Calculated results with some random noise added

Ti on the Si sublattice directly beside one P atom in place of a host Si atom in beta-Si3N4 was studied in approximate HSE06, where its binding energy (positive if they attract) (P_Si(+1) + Ti_Si(0) → P_Si–Ti_Si(+1)) equals 0.06 eV.
The silicon vacancy beside a Ge_Si substitution in quartz (SiO2) (P3221) was studied in approximate HSE06 (remark: Ge_Si–v_Si(-1) may not be converged; Ge_Si–v_Si can rearrange into a lower defect), where its position of the 0/-1 level above the VBM equals 3.99 eV.
Nitrogen replacing an oxygen atom beside magnesium in place of one hafnium atom in baddeleyite-type HfO2 was studied in approximate HSE06, where its E(+1/0) − E_VBM equals 2.16 eV.
Be on B's site next to a vacancy of B in cubic BN was studied in approximate HSE06 (remark: Be_B–v_B can rearrange into a lower defect), where its 0/-1 level relative to the VBM equals 0.75 eV.
Within approximate HSE06, migration of interstitial Ag in LaAlO3 (R-3c) (rhombohedral, charge +2, unpaired electrons: 1) is found to have a rate-limiting migration barrier (in all three dimensions) of 1.88 eV.
Vacancy-mediated Al_Ga (V_Ga partner) with charge -3 in Ga2O3 (β-phase) was studied in approximate r2SCAN (remark: r2SCAN's barrier changed by -0.31 eV from the smaller supercell to the larger, so it may not be converged in the cell's size), where its migration barrier (along [0 1 0]) equals 2.12 eV.
Within approximate HSE06, mobile interstitial Mo, q = +1 in bulk 2H-WSe2 (unpaired electrons: 5) is found to have a diffusion barrier (within the (0 0 1) plane) of 0.72 eV.
Within approximate r2SCAN, the interstitial P atom in charge state +5 in rhombohedral LiTaO3 (remark: In r2SCAN a form with the displaced host atom further from the guest, or the host further rearranged, lies up to 1.1 eV below the lowest compact form; The lowest form's or the saddle's largest moves, in the smaller cell and then in HSE06, add up to over 0.8 Å, so HSE06's value is less sure) is found to have a migration barrier (in all three dimensions) of 2.64 eV.